Estimated by a model fitted to DFT

## zinc-blende GaAs (F-43m), As on Ga's site next to Ta on Ga's site
surrogate HSE06 results
remark: shallow levels aren't counted
trap level E_t − E_v (0/1+): 0.92 eV

## β-Si3N4 (P63/m), B on Si's site next to Sn on Si's site
estimated HSE06 results
remark: shallow levels aren't counted
trap level E_t − E_v (3-/1-): 4.69 eV

## baddeleyite (ZrO2), complex of W replacing Zr and Na replacing Zr (W_Zr–Na_Zr)
ML-estimated HSE06 results
remark: shallow levels aren't counted
trap level E_t − E_v (1-/1+): 1.19 eV

## sapphire (Al2O3), complex of Lu replacing Al and Ga replacing Al (Lu_Al–Ga_Al)
surrogate HSE06 results
binding energy of the complex (Ga_Al^{2-} + Lu_Al^{0} ⇌ (Ga_Al–Lu_Al)^{2-}, positive means attraction): 0.53 eV

## diamond cubic Si (Fd-3m), Bi on Si's site next to O on Si's site
ML-HSE06 results
binding energy of the complex (n-type limit, E_F = E_c, positive means attraction): 1.92 eV

## zinc-blende SiGe, complex of F replacing Ge and B replacing Ge (F_Ge–B_Ge), ordered alloy structure
estimated HSE06 results
binding energy of the complex (B_Ge^{1-} + F_Ge^{2+} ⇌ (B_Ge–F_Ge)^{1+}, positive means attraction): 0.6 eV

## Ga2O3 (C2/m), Lu migration by the interstitial mechanism, β-phase, charge +3
ML-r²SCAN results
migration barrier: 1.28 eV

## 4H-SiC, vacancy-assisted diffusion of substitutional Ca on Si sites, +2 charge state
ML-predicted HSE06 results
migration barrier: 4.93 eV

## zircon-type HfSiO4, interstitial Cu diffusion, neutral
estimated HSE06 results
migration barrier: 0.2 eV

## CuAu-I ordered InGaAs2 (No. 115), complex of Zn replacing Ga and N replacing As (Zn_Ga–N_As), ordered alloy structure
ML-estimated HSE06 results
binding energy of the complex (N_As^{0} + Zn_Ga^{1-} ⇌ (N_As–Zn_Ga)^{1-}, positive means attraction): 0.21 eV

## cubic BN, complex of Li replacing B and Fe replacing B (Li_B–Fe_B)
ML-estimated HSE06 results
remark: shallow levels aren't counted
trap level E_t − E_v (3-/2-): 5.53 eV

## polar orthorhombic HfO2, interstitial Ru diffusion, neutral
estimated r²SCAN results
migration barrier: 1.9 eV

## C (Fd-3m), Mg on C's site next to vanadium (V, which isn't a vacancy) on C's site
ML-HSE06 results
remark: shallow levels aren't counted
trap level E_t − E_v (1-/0): 2.49 eV

## tetragonal SnO, interstitial Ba diffusion, +2 charge state
ML-predicted r²SCAN results
migration barrier: 0.91 eV

## zinc-blende ZnTe, vacancy-assisted diffusion of substitutional W on Zn sites, -1 charge state
ML-HSE06 results
migration barrier: 1.75 eV

## HfZrO4 (Pc), Cu on Zr's site next to Li on Hf's site, an ordered alloy
ML-predicted HSE06 results
binding energy of the complex (Cu_Zr^{2-} + Li_Hf^{3-} ⇌ (Cu_Zr–Li_Hf)^{5-}, positive means attraction): -0.39 eV

## anatase TiO2 (I41/amd), Ca on Ti's site next to In on Ti's site
surrogate HSE06 results
binding energy of the complex (Ca_Ti^{0} + In_Ti^{1-} ⇌ (Ca_Ti–In_Ti)^{1-}, positive means attraction): 0.21 eV

## fcc Ni, vacancy-assisted diffusion of substitutional B on Ni sites
surrogate r²SCAN results
migration barrier: 1.16 eV

## low quartz (SiO2), complex of Na in an interstitial position and P replacing Si (Na_i–P_Si)
ML-estimated HSE06 results
binding energy of the complex (P_Si^{1+} + Na_i^{1+} ⇌ (P_Si–Na_i)^{2+}, positive means attraction): -1.29 eV

## wurtzite GaN, vacancy-assisted diffusion of substitutional Mn on Ga sites, -2 charge state
ML-estimated r²SCAN results
migration barrier: 2.35 eV

## bixbyite In2O3 (No. 206), complex of Na in an interstitial position and Si replacing O (Na_i–Si_O)
surrogate HSE06 results
remark: shallow levels aren't counted
trap level E_t − E_v (0/1+): 2.12 eV

## wurtzite AlN (P63mc), Ca on Al's site next to interstitial N
estimated HSE06 results
remark: shallow levels aren't counted
trap level E_t − E_v (4-/2-): 5.32 eV

## Si2N2O (Cmc21), Pt migration by the interstitial mechanism, orthorhombic, charge +2
ML-HSE06 results
migration barrier: 0.93 eV

## CaF2 (Fm-3m), interstitial Co next to interstitial N
ML-predicted HSE06 results
remark: shallow levels aren't counted
trap level E_t − E_v (2-/1-): 8.78 eV